A fitted model's guesses for real and hypothetical materials.

Formula  Symmetry  Case  Method  Remark  Result
NiAl (110)/TiSi2 (001) (C49 structure) interface  -  -  ML-r2SCAN+rVV10  this method failed a lab check  work of separation 2.94 J/m²
monoclinic Ga2VO4(OH)3  C2/m, No. 12  -  ML-r²SCAN  -  predicted band gap 3.68 eV
tetragonal ordered Mg0.5Zn0.5In (001)  P4/mmm, No. 123  -  ML-r²SCAN  -  adsorption energy of H2O by r2SCAN -0.52 eV
orthorhombic diyttrium triselenide  Fddd, No. 70  silver incorporated on the yttrium sublattice (Ag_Y)  ML-HSE  further charges may be stable  transition level above valence band (0/-1) 0.43 eV
TiCrCo2Ge2  P-4m2  -  ML-r2SCAN+rVV10  -  bulk modulus 174 GPa
tetragonal Tb11Te8S8 (001)  P-4, No. 81  -  ML-r²SCAN  -  adsorption energy of CO by r2SCAN -0.85 eV
monoclinic magnesium gallium nitride Mg3GaN3 (13-1)  Cc, No. 9  -  ML-r²SCAN  -  surface energy 1.47 J/m2
rhombohedral indium rhenium oxide In6ReO12  R-3, No. 148  magnesium incorporated on the indium sublattice (Mg_In)  ML-HSE  further charges may be stable  transition level above valence band (+1/0) 0.43 eV
cubic intermetallic LiMgAl2  F-43m, No. 216  -  ML-r²SCAN  -  shear modulus 34.4 GPa
TiAs  Fm-3m  (111) surface  ML-r²SCAN  -  work function 3.47 eV
post-titanite CaGe2O5  -  silver incorporated on the calcium sublattice (Ag_Ca)  ML-r2SCAN with HSE06 band edges  further charges may be stable  transition level above valence band (0/-1) 2.63 eV
PbTiO3/Sr0.5Ca0.5Zr0.5Hf0.5O3 heterojunction (substrate: AgTaO3(001))  -  -  an ML model of a dielectric-dependent hybrid+SOC  this method failed a lab check  electron barrier from the first layer into the second 2.33 eV